# Neural-network predictions for possibly hypothetical materials (not calculations)

formula  space group  functional  cohesive energy per atom [eV atom⁻¹]
B2Te2S  Imm2  ML-r²SCAN  3.96
Lu-Co compound Lu2Co17  R-3m  ML-r²SCAN  4.75
Mg6CuSn3Au2  P4/mmm  ML-r²SCAN  2.81
Cu2ScPaTe4  P2/m  ML-r2SCAN+rVV10  4.41
Sc-Rh-Pt-In compound Sc4Rh2PtIn  R-3m  ML-r²SCAN  5.33
cesium tantalum palladium sulfide (Cs3Ta2Pd3S8)  C2  ML-r2SCAN+rVV10  4.68
TaCr2C2As  P63/mmc  ML-r²SCAN  5.83
Y-Sr-Bi compound Y3SrBi4  Cmmm  ML-r²SCAN  3.95
Ca-Au compound Ca3Au5  Cmcm  ML-r²SCAN  3.72
calcium lutetium cobalt carbide (CaLuCo2C2)  P-4m2  ML-r²SCAN  5.42
Zr4Sc3Si3Sb7  C2/m  ML-r²SCAN  4.70
CaTi2Cr8Cu3Se3S16  Pma2  ML-r²SCAN  4.31
disodium telluride  I41md  ML-r²SCAN  2.54
FeGaSiC2Te  P-1  ML-r2SCAN+rVV10  5.17
Fe-Au-Pd compound FeAu4Pd  C2/m  ML-r²SCAN  3.75
barium europium rhenium phosphide (Ba2EuReP6)  P-1  ML-r²SCAN  4.35